Estimates from a network trained on simulations for possibly hypothetical materials.

formula; functional; remark; work of separation [J/m²]
osmium(0001) in contact with calcium tungstate (112) (scheelite structure); ML-r²SCAN+rVV10; this method failed a lab check; 0.91